* AlInP2 (112) (P-4m2) [zincblende (110)]/BaS (100) (Fm-3m) heterojunction: ML-r2SCAN+rVV10 with HSE06 band edges valence band offset of the film with respect to the substrate 0.9 eV
* LaOS (201) (Cmce)/SnS (111) (Fm-3m) heterojunction, lattice match 2: ML-r2SCAN+rVV10 with HSE06 band edges valence band offset of the film with respect to the substrate -1.1 eV
* CdCl2 (0001) (R-3m)/SrO2 (001) (I4/mmm) heterojunction: ML-r2SCAN+rVV10 with HSE06 band edges valence band offset of the film with respect to the substrate -2.8 eV
* CdCl2 (0001) (R-3m)/CsPbF3 (100) (Pm-3m) heterojunction: ML-r2SCAN+rVV10 with HSE06 band edges valence band offset of the film with respect to the substrate -4.3 eV
* TiS2 (0001) (P-3m1)/Bi4Ge3O12 (110) (I-43d) heterojunction: ML-r2SCAN+rVV10 with HSE06 band edges valence band offset of the film with respect to the substrate 1.6 eV
* CaCd2Sb2 (0001) (P-3m1)/MgS (100) (Fm-3m) heterojunction: ML-r2SCAN+rVV10 with HSE06 band edges valence band offset of the film with respect to the substrate 2.4 eV
* Pnnm CaBr2(100) on Cmce Bi2SeO6(010): ML-r2SCAN+rVV10 with HSE06 band edges valence band offset of the film with respect to the substrate 0.6 eV
* BiScO3 (010) (Cc)/CdIn2S4 (110) (Fd-3m) heterojunction: ML-r2SCAN+rVV10 with HSE06 band edges valence band offset of the film with respect to the substrate -0.7 eV
* TlCl (100) (Pm-3m)/Ge (100) (Fd-3m) heterojunction, lattice match 2: ML-r2SCAN+rVV10 with HSE06 band edges valence band offset of the film with respect to the substrate -1.7 eV
* ZnSiN2 (010) (Pna21)/GaAs (110) (F-43m) heterojunction: ML-r2SCAN+rVV10 with HSE06 band edges valence band offset of the film with respect to the substrate -2.0 eV
* CsS (011) (Immm)/Y3Al5O12 (110) (Ia-3d) heterojunction: ML-r2SCAN+rVV10 with HSE06 band edges valence band offset of the film with respect to the substrate 1.9 eV
* RbO (011) (Immm)/CuAlSe2 (101) (I-42d) heterojunction: ML-r2SCAN+rVV10 with HSE06 band edges valence band offset of the film with respect to the substrate 1.3 eV